Q: What does ML-DFT (r2SCAN) give for Ti2Al [I4/mcm]?
A: The bulk modulus B<sub>0</sub> is 109 GPa.

Q: What does ML-DFT (r2SCAN) give for ordered Ba<sub>0.5</sub>Sr<sub>0.5</sub>InGe [P-3m1]?
A: The bulk modulus B<sub>0</sub> is 42.0 GPa.

Task: estimate the ML-DFT (r2SCAN) result for Na<sub>4</sub>NbSbO<sub>7</sub> [Cm].
Answer: bulk modulus B<sub>0</sub> 88 GPa

Q: What does ML-DFT (r2SCAN) give for MnFe<sub>2</sub>PdN [Pmm2]?
A: The bulk modulus B<sub>0</sub> is 166 GPa.